Values estimated by a neural network for known or invented materials (not calculations)

With ML-r2SCAN with HSE06 band edges, we obtain for a NbH2 contact to AlGaAs2 (110) (remark: this method failed a lab check) an n-type SBH of 0.73 eV.

With ML-DFT (r2SCAN), we obtain for the (100) surface of CdHgH20C15Se15O12 [P2/c] a γ_surf of 0.09 J m⁻².

With ML-DFT (PBEsol), we obtain for Pt2FeGe [Fm-3m] an intrinsic resistivity at 300 K of 42.0 micro-ohm cm.

With ML-hybrid DFT (HSE06), we obtain for CuVF5·2H2O [Imma] an optical dielectric constant of 2.29.

With ML-r2SCAN+rVV10, we obtain for amorphous Si39N61 at 2.201 g/cm³ (remark: a learned potential made the glass) a Young's modulus of 258 GPa.

With ML-r2SCAN with HSE06 band edges, we obtain for F at the O position (FO) in YZnAsO [P4/nmm] (in the growth environment that most promotes this defect) (remark: further charges may be stable) a formation energy for E_F in the middle of the band gap of 0.45 eV.

With ML-r2SCAN+rVV10, we obtain for a MgAg (110)/BaAg2 (011) junction (remark: this method failed a lab check) a work of separation of 1.23 J m⁻².

With ML-r2SCAN+rVV10, we obtain for amorphous Sb65Se35 (remark: a learned potential made the glass) a per-atom formation energy of -0.04 eV atom⁻¹.

Calculations on S16Ag12FNO3 [P-1] with ML-r2SCAN+rVV10 yield an electron effective mass of 1.29 m₀.

Calculations on TlAsF4 [Cmmm] with ML-hybrid DFT (HSE06) yield an estimated energy band gap of 4.60 eV.

With ML-DFT (r2SCAN), we obtain for a largely disordered PdHf/amorphous Al2O3 gate stack, with 7 interfacial O atoms per nm² (remark: a learned potential made the glass) a work per unit area to separate the interface without relaxation of 3.65 J m⁻².

With ML-DFT (r2SCAN), we obtain for Ti2CrSi6 [P6222] a shear modulus of 143 GPa.

Calculations on Sb at the Ge position (SbGe) in Cu2CdGeSe2S2 [Fmm2] with ML-r2SCAN with HSE06 band edges (remark: further charges may be stable) yield a (0/-) level relative to the valence band maximum of 1.15 eV.

Calculations on Pd2Si (10-10) deposited on ZnSnAs2 (110) with ML-r2SCAN+rVV10 with HSE06 band edges (remark: this method failed a lab check) yield an n-type SBH of 0.22 eV.

Calculations on amorphous Sn0.71Ga0.2Ge0.09O1.9 with ML-r2SCAN+rVV10 (remark: a learned potential made the glass) yield a Young's modulus of 125 GPa.

With ML-DFT (r2SCAN), we obtain for CaY2Sn9 [P4/mmm] a ħω_p of 6.19 eV.

Calculations on the (11-21) surface of ThZr2O6 [P-31m] with ML-r2SCAN+U yield an IP of 6.71 eV.

Calculations on CaLa2Pd9 [P4/mmm] with ML-DFT (r2SCAN) yield a ħω_p of 3.92 eV.

Calculations on a Ti3Al/amorphous HfO2 gate stack with ML-DFT (r2SCAN) (remark: a learned potential made the glass; this method failed a lab check) yield an EWF of 3.57 eV.

With ML-hybrid DFT (HSE06), we obtain for Ba2ScAg5S6 [C2/m] an estimated energy band gap of 2.11 eV.

Calculations on LaP (100) covered by As2O5 (100), fit 2 with ML-r2SCAN+rVV10 with HSE06 band edges yield a valence band offset of As2O5 with respect to LaP of -3.58 eV.

With ML-DFT (r2SCAN), we obtain for Sr5Sn3Se8 [R-3m] a shear modulus of 29.0 GPa.

With ML-r2SCAN+rVV10, we obtain for UZrN2 (100) [I41/amd] a γ_surf of 1.80 J m⁻².

Calculations on Sn (100) on La-ended La2SiO5 (010) with ML-r2SCAN+rVV10 (remark: this method failed a lab check) yield a work of separation of 0.60 J m⁻².